Learned estimates of DFT results for known or invented materials:

* amorphous Si47Co32Na21 oxide: ML-r²SCAN+rVV10 (remark: a learned potential made the glass) ΔE$_f$ -2.55 eV/atom
* a-Si$_{0.81}$Zr$_{0.19}$O$_{1.56}$N$_{0.3}$: ML-r²SCAN+rVV10 (remark: a learned potential made the glass) ΔE$_f$ -2.72 eV/atom
* a-Al$_2$O$_3$–Bi$_2$O$_3$–Ga$_2$O$_3$ (69 mol% Al$_2$O$_3$, 22 mol% Bi$_2$O$_3$, 9 mol% Ga$_2$O$_3$): ML-r²SCAN+rVV10 (remark: a learned potential made the glass) ΔE$_f$ -2.69 eV/atom
* a-Ga$_5$Te$_{72}$Se$_{23}$ (at.%): ML-r²SCAN+rVV10 (remark: a learned potential made the glass) ΔE$_f$ 0.04 eV/atom
* amorphous Ge12S88: ML-r²SCAN+rVV10 (remark: a learned potential made the glass) ΔE$_f$ -0.04 eV/atom
* a-ZnO–P$_2$O$_5$ (90.7 mol% ZnO, 9.3 mol% P$_2$O$_5$): ML-r²SCAN+rVV10 (remark: a learned potential made the glass) ΔE$_f$ -1.85 eV/atom
* a-(ZnO)$_{0.461}$(GeO$_2$)$_{0.251}$(WO$_3$)$_{0.241}$(Ga$_2$O$_3$)$_{0.047}$: ML-r²SCAN+rVV10 (remark: a learned potential made the glass) ΔE$_f$ -1.88 eV/atom
* a-(La$_2$O$_3$)$_{0.515}$(PbO)$_{0.485}$: ML-r²SCAN+rVV10 (remark: a learned potential made the glass) ΔE$_f$ -2.91 eV/atom